Note: every value here is a machine-learned estimate of the named method's result; none was calculated or measured. Some random noise has been added.

For the Pt_i defect directly beside the Zn-on-Ca substitution in fluorite CaF2, the surrogate HSE06 neutral-state binding energy is 2.9 eV.
The short answer is that the surrogate HSE06 complex binding energy (sum of the two neutral formation energies minus that of the neutral pair) for a vacant Ce site as a nearest neighbour of a single B atom replacing Ce in fluorite CeO2 is 0.3 eV.
For the Bi_O substitutional defect next to C occupying one Hf site in HfO2 (Pca21), the neutral binding energy (referenced to the two isolated neutral defects, positive if pairing is favoured) expected from surrogate HSE06 is 4.55 eV.
The surrogate r2SCAN+rVV10 separation energy per unit area (after relaxation, impurity kept on the side that minimizes the energy) for the TiN(001)-on-anti-CdI2-type Ta2C(01-12) interface carrying an amount of B equivalent to 0.38 ML (remark: this method has passed no lab check, and failed one on pairs that react) is 2.4 J/m2.
For the nearest-neighbour pair of an interstitial W atom and an interstitial N atom in zinc-blende ZnS, the binding energy (drop in energy from two distant neutral defects to one neutral pair) at the surrogate HSE06 level of theory is about 5.2 eV.
As for silicon with a single Pd interstitial sitting right next to the C_i defect, the neutral-pair binding energy with surrogate HSE06 comes out at 0.93 eV.
Modelling the dopant-decorated vacancy BAs2V in Si (Fd-3m) with surrogate HSE06, one finds that the overall cluster binding energy (all species neutral, positive when more stable than the fully separated parts) is 3.77 eV.
Checked the surrogate r2SCAN interface segregation energy (referenced to the dopant inside the semiconductor, negative if the best interface site attracts it) for the C-on-Ge substitution at an interface site in the EuSi2/Ge(110) stack (remark: an idealized interface) and got about -2.20 eV.
For Y on the Si sublattice and Ru at a site normally held by Ge on neighbouring sites in SiGe, the defect binding energy (pair and separate parts all uncharged, positive means bound) expected from surrogate HSE06 is about 1.4 eV.
With surrogate HSE06, the pairwise binding energy for the first-neighbour pair formed by substitutional P on the Se site and the Cl_Se substitutional defect in WSe2 (P63/mmc) (remark: all defects neutral) is 1.20 eV.
For the Cd(0001)/Al-ended Ti2AlN(0001) (211 MAX structure) junction incorporating 11.2 B atoms per square nanometre (remark: not checked against measurements), we find the surrogate r2SCAN relaxed interfacial work of separation to be about 0.5 J/m2.
The defect-pair binding energy (all species neutral, positive for attraction) for SiC (P63mc) with a vacancy left by a missing C atom sitting right next to an interstitial Sc atom, according to surrogate HSE06, is 3.13 eV.
The pair binding energy (neutral charge states, negative if unbound) for Si containing W at an interstitial site and one Li atom in an interstitial position as nearest neighbours, according to surrogate HSE06, is about 0.5 eV.
